We used a machine-learned model to estimate what the named method would give for every value below; these are not calculations or measurements. Some random noise has been added.

With exchange and correlation described by ML-estimated r²SCAN, the segregation energy per dopant atom for an interstitial Pd atom located at the SiGe (100)/Mo boundary (remark: an idealized interface) is about -2.3 eV.
In the case of interstitial C at the interface of SiGe (110) with an overlayer of Ta (remark: an idealized interface), the segregation energy from ML-estimated r²SCAN is -3.0 eV.
For the Al_Ge substitutional defect at the interface between CoSi and Ge (111) (remark: an idealized interface), ML-estimated r²SCAN gives the segregation energy per atom (most stable interface position minus a position inside the semiconductor) as -1.0 eV.
Applied to the Ti/SiGe (100) heterointerface hosting interstitial Co (remark: an idealized interface), ML-estimated r²SCAN gives the minimum segregation energy (interface minus semiconductor interior, at the most favourable site) as -2.5 eV.
The short answer is that the ML-estimated r²SCAN segregation energy (negative when the best interface site is more stable than a site inside the semiconductor) for the N_i defect at the plane of contact between Lu5Si3 and Si (100) (remark: an idealized interface) is -2.52 eV.
The value we adopt for the ML-estimated r²SCAN bulk-to-interface transfer energy (dopant energy at the best interface site minus that in the semiconductor) of interstitial Mo at the buried interface of SrSi-covered Si (110) (remark: an idealized interface) is -1.6 eV.
In the ML-estimated r²SCAN description of F at an interstitial site placed at the Yb-on-Si (111) interface (remark: an idealized interface), the segregation energy per atom (most stable interface position minus a position inside the semiconductor) is -2.2 eV.
The table lists the ML-estimated r²SCAN dopant segregation energy (positive if the dopant prefers the semiconductor interior to every interface site) for substitutional Sb on the Si site at the boundary between SiGe (100) and a film of Zr2Si (remark: an idealized interface) as about -1.67 eV.
Within the ML-estimated r²SCAN approximation, the segregation energy per atom (most stable interface position minus a position inside the semiconductor) for the Ta interstitial at the junction of TiAl and SiGe (110) (remark: an idealized interface) takes the value about -2.1 eV.
In the case of the Cu interstitial located at the Ge (100)/VIr3 boundary (remark: an idealized interface), the bulk-to-interface segregation energy from ML-estimated r²SCAN is -1.3 eV.
Here the segregation energy (energy change on moving the dopant from inside the semiconductor to its most stable interface site) for substitutional B at the interface of Si (111) with an overlayer of Zr (remark: an idealized interface) is given by ML-estimated r²SCAN as about -1.32 eV.
